Estimates for ideal, clean interfaces

According to ML-estimated r2SCAN+rVV10, an AlPO4(0001) [P3121]/BeO(11-20) [P63mc] stack has a work of interfacial separation of 0.92 J/m^2. According to ML-estimated r2SCAN+rVV10, a Cu2O(110) [Pn-3m]/ZnSnSb2(100) [I-42d] stack has a work of interfacial separation of 0.92 J/m^2. At the ML-estimated r2SCAN+rVV10 level, a PtCoO2(0001) [R-3m]/NiAl(110) [Pm-3m] stack shows a work of interfacial separation of 5.59 J/m^2. At the ML-estimated r2SCAN+rVV10 level, Pm-3m Ti3AlN(100) on I-4 Zr3Te(100) shows a work of interfacial separation of 2.96 J/m^2. At the ML-estimated r2SCAN+rVV10 level, Fm-3m Co2MnGe(110) on P-62m TaN(10-10) shows a work of interfacial separation of 3.79 J/m^2. At the ML-estimated r2SCAN+rVV10 level, a ZrRu(110) [Pm-3m]/Nd2O2Se(01-11) [P-3m1] stack (remark: this method failed a lab check: work of separation) shows a work of interfacial separation of 1.67 J/m^2. According to ML-estimated r2SCAN+rVV10, P63/mmc Zr2InN(0001) on R-3m MoB2(10-14) has a work of interfacial separation of 4.55 J/m^2. According to ML-estimated r2SCAN+rVV10, a NbIr(110) [P4/mmm]/RuO2(110) [P42/mnm] stack has a work of interfacial separation of 4.08 J/m^2. According to ML-estimated r2SCAN+rVV10, Pbam Ru5Si3(010) on P6/mmm HfB2(0001) has a work of interfacial separation of 5.51 J/m^2. According to ML-estimated r2SCAN+rVV10, a PtIn2(111) [Fm-3m]/Na3Sb(0001) [P63/mmc] stack (remark: this method failed a lab check: work of separation) has a work of interfacial separation of 0.81 J/m^2. At the ML-estimated r2SCAN+rVV10 level, a CoPt(100) [P4/mmm]/Ta6S(10-1) [C2/c] stack shows a work of interfacial separation of 4.54 J/m^2. At the ML-estimated r2SCAN+rVV10 level, a NbP(101) [I41md]/Dy(0001) [P63/mmc] stack shows a work of interfacial separation of 3.89 J/m^2. At the ML-estimated r2SCAN+rVV10 level, a Hf(10-11) [P63/mmc]/Mg(0001) [P63/mmc] stack shows a work of interfacial separation of 2.32 J/m^2. At the ML-estimated r2SCAN+rVV10 level, Fm-3m HoTe(100) on Fm-3m Na2Se(111) (remark: this method failed a lab check: work of separation) shows a work of interfacial separation of 0.36 J/m^2. According to ML-estimated r2SCAN+rVV10, Fd-3m YRh2(111) on Fm-3m PbTe(111) (remark: this method failed a lab check: work of separation) has a work of interfacial separation of 2.5 J/m^2. According to ML-estimated r2SCAN+rVV10, a BaSnO3(110) [Pm-3m]/TlI(111) [Cmcm] stack has a work of interfacial separation of 0.6 J/m^2.